Task: estimate the ML-r2SCAN+rVV10 result for amorphous Al47Hf24Y20Ge9 oxide (remark: a learned potential made the glass).
Answer: ΔE$_{form}$ -3.35 eV/atom

Task: estimate the ML-HSE06 with spin–orbit coupling result for Si0.71875Ge0.25Sn0.03125/Si0.75Ge0.25 on Ge(110) (remark: this method failed a lab check).
Answer: valence-band offset (Si$_{0.71875}$Ge$_{0.25}$Sn$_{0.03125}$ minus Si$_{0.75}$Ge$_{0.25}$) 0.04 eV